Properties predicted by machine learning for known or invented materials.

We ran ML-r2SCAN on Sn$_{2}$Au$_{2}$Sr [C2/m] and found that its volume is 25.4 Å³/atom.
When Ir$_{5}$TaHf$_{2}$B$_{2}$ [P4/mbm] is calculated with ML-r2SCAN, the colour CIELAB (L*) is 75.2.
When CuPd$_{5}$Y$_{6}$ [Cmmm] is calculated with ML-r2SCAN, the formation energy with spin-orbit coupling is -0.78 eV/atom.
When ZnRu$_{2}$Sc$_{2}$ [Immm] is calculated with ML-r2SCAN, the interband ε2 (2 eV) is 22.4.